Crystal; Symmetry; Case; Method; Vacuum work function [eV]
LuSiSn (1 1 0) surface; F-43m, #216; -; ML-r²SCAN+rVV10; 4.07
V3AuAl2; Pmmm; (102) surface; ML-r²SCAN; 4.29
ScVC2; Pnma; (103) surface; ML-r²SCAN; 3.85
BaAg2SnGe (0 0 1) surface; P4/nmm, #129; -; ML-r²SCAN; 3.82